Provenance: each value below was estimated by a machine-learned model emulating the named method, and none was calculated or measured. Some random noise has been added.

Estimated r2SCAN predicts the dopant segregation energy (best interface site relative to the semiconductor interior, negative if the interface is preferred) for arsenic on the Ge sublattice where Tl (hcp) meets Ge(111) (remark: an idealized interface) to be -1.0 eV.
For ScPO4(100) (zircon type) covered first with oxygen at an areal density of 7.9 nm^-2 and then with Co(0001) (remark: not checked against measurements), estimated r2SCAN gives the impurity-modified work of separation as 0.1 J/m2.
For the Fe(110)-on-Ni2B(101) (CuAl2 type) interface carrying fluorine at 6.3 atoms per nm² (remark: not checked against measurements), the relaxed separation energy per unit area at the estimated r2SCAN level of theory is about 1.25 J/m2.
If you need the association energy (positive if bound) for neutral defects for La on Sc's site next to interstitial Pd in cubic Sc2O3 (Ia-3), estimated HSE06 gives 1.1 eV.
In the case of an interface holding carbon at 1.43 monolayer coverage between In(101) and ZrO2(001) (tetragonal zirconia structure) (remark: not checked against measurements), the interfacial work of separation (both surfaces relaxed, impurity retained by the one that binds it more strongly) from estimated r2SCAN is about 0.2 J/m2.
What does estimated r2SCAN give for the interfacial segregation energy of the C_i defect placed at the K-on-SiGe(110) interface (remark: an idealized interface)? -2.1 eV.
According to estimated r2SCAN, the interfacial segregation energy for an interstitial hafnium atom at the interface of TiAl2 on Si(001) (remark: an idealized interface) equals -2.57 eV.
Applied to interstitial Zn next to a substitutional Cr impurity (Zn_i–Cr_C) in cubic diamond (C), estimated HSE06 gives the Eb for neutral pair from neutral constituents (positive if bound) as 7.3 eV.
This section concerns an overlayer of Cu(001) on Sr-terminated SrMoO3(001) (cubic perovskite type) with chlorine impurities at 3.8e14 cm⁻² at the buried interface (remark: this method has passed no lab check, and failed one on pairs that react), whose relaxed interfacial work of separation in estimated r2SCAN+rVV10 is 0.6 J/m2.
This section concerns ReB2(10-10) (rhenium diboride type) covered first with 5.8 atoms/nm² of chlorine and then with Ir(111) (remark: not checked against measurements), whose relaxed separation work in estimated r2SCAN is about 0.01 J/m2.
For the binding energy (positive if they attract) (between neutral defects) of a manganese-for-indium substitution adjacent to an indium-site vacancy in bixbyite In2O3, estimated HSE06 yields 1.71 eV.
The total neutral-cluster binding energy that estimated HSE06 assigns to a monovacancy with two As and two Be substituted in its first shell in α-germanium is 4.46 eV.
The predicted interfacial work of separation for a film of In(101) on Ti-terminated Ti5Si3(0001) (Mn5Si3 type) with 11.2 atoms/nm² of carbon at the interface (remark: not checked against measurements), using estimated r2SCAN, is 0.58 J/m2.
